Estimated by a model fitted to DFT

ML-HSE06 hybrid DFT run on GeO2 (P3121), Nb migration by the interstitial mechanism, α-quartz, charge +5 finished: migration barrier = 1.44 eV
ML-HSE06 hybrid DFT run on α-Al₂O₃ (No. 167), complex formed by Li incorporated on the Al sublattice and Ca incorporated on the Al sublattice (LiAl–CaAl) finished: binding energy Eb (positive if bound) for Ca(Al) (q = +1) + Li(Al) (q = +1) ⇌ (Ca(Al)-Li(Al)) (q = +2) = 1.16 eV